{"compound": "Sc₂Si₂O₇", "space_group": "Fd3̄m, No. 227", "system": "pair of Sc_Si and Si_Sc antisite defects, charge: 0", "method": "ML-DFT-r2SCAN", "energy to exchange two nearby atoms [eV]": 4.10}